Surrogate-model predictions

ML-predicted r²SCAN+rVV10 gives Ru(0001) (P63/mmc) on Nb2Se(100) (C2/m) a work per unit area to separate the interface into two free surfaces of 3.33 J/m^2.

ML-predicted r²SCAN+rVV10 gives Ca4Bi2O(001) (I4/mmm) on CsPbF3(110) (Pm-3m) a work per unit area to separate the interface into two free surfaces of 0.61 J/m^2.

ML-predicted r²SCAN+rVV10 gives Sr(0001) (P63/mmc) on CaMoO4(001) (I41/a) (remark: this method failed a lab check: work of separation) a work per unit area to separate the interface into two free surfaces of 1.04 J/m^2.

ML-predicted r²SCAN+rVV10 predicts that Fd-3m NdMg2(111) on Pm-3m MgAg(100) has a work per unit area to separate the interface into two free surfaces of 1.94 J/m^2.

ML-predicted r²SCAN+rVV10 predicts that Fd-3m Gd2Sn2O7(110) on C2/m SrBi2O4(100) has a work per unit area to separate the interface into two free surfaces of 0.52 J/m^2.

ML-predicted r²SCAN+rVV10 gives HoMg(100) (Pm-3m) on NiAs(10-10) (P63/mmc) a work per unit area to separate the interface into two free surfaces of 3.47 J/m^2.

ML-predicted r²SCAN+rVV10 gives GeSe(100) (Pnma) on OsAl2(101) (I4/mmm) a work per unit area to separate the interface into two free surfaces of 1.79 J/m^2.

ML-predicted r²SCAN+rVV10 predicts that MoGe2(001) (Pnma) on MgSb2O6(100) (P42/mnm) (remark: this method failed a lab check: work of separation) has a work per unit area to separate the interface into two free surfaces of 2.22 J/m^2.

ML-predicted r²SCAN+rVV10 gives ZrSi2(001) (Cmcm) on LaCuO3(10-14) (R-3c) a work per unit area to separate the interface into two free surfaces of 3.39 J/m^2.

ML-predicted r²SCAN+rVV10 predicts that Pt2Si3(10-10) (P63/mmc) on Fe(100) (Im-3m) has a work per unit area to separate the interface into two free surfaces of 3.93 J/m^2.

ML-predicted r²SCAN+rVV10 gives Sm(0001) (P63/mmc) on HfS2(0001) (P-3m1) (remark: this method failed a lab check: work of separation) a work per unit area to separate the interface into two free surfaces of 2.63 J/m^2.

ML-predicted r²SCAN+rVV10 predicts that Ni(001) on FeB-type ZrSi(210) (remark: this method has passed no lab check, and failed one on pairs that react) has a reversible work per unit area to separate the interface into two free surfaces of 3.98 J/m^2.

ML-predicted r²SCAN+rVV10 gives CuGaTe2(110) (I-42d) on KZnF3(110) (Pm-3m) a work per unit area to separate the interface into two free surfaces of 0.58 J/m^2.

ML-predicted r²SCAN+rVV10 predicts that AgMg(110) on MnP-type PtSi(210) (remark: this method has passed no lab check, and failed one on pairs that react) has a reversible work per unit area to separate the interface into two free surfaces of 2.14 J/m^2.

ML-predicted r²SCAN+rVV10 predicts that Ti5Te4(110) (I4/m) on MoO2(10-1) (P21/c) has a work per unit area to separate the interface into two free surfaces of 1.06 J/m^2.

ML-predicted r²SCAN+rVV10 gives Xe(111) (Fm-3m) on K2SO4(001) (Pnma) a work per unit area to separate the interface into two free surfaces of 0.12 J/m^2.